Estimates, from a fitted model

PClO$_2$ [#221] features an ML-estimated enthalpy of formation of -1.82 eV/atom.
tricopper silicide features an ML-estimated enthalpy of formation of 0.03 eV/atom.
Rb$_2$KDyCl$_6$ [#225] features an ML-estimated enthalpy of formation of -2.45 eV/atom.
NaAg$_9$Te$_5$ features an ML-estimated enthalpy of formation of -0.27 eV/atom.